{"formula": "Tl3Nb on an amorphous Al2O3 substrate", "xc": "ML-r2SCAN", "remark": "a learned potential made the glass", "unrelaxed work of separation [J/m²]": 0.3}
{"formula": "crystalline Hf on an amorphous SiO2 substrate", "xc": "ML-r2SCAN", "remark": "a learned potential made the glass", "unrelaxed work of separation [J/m²]": 3.3}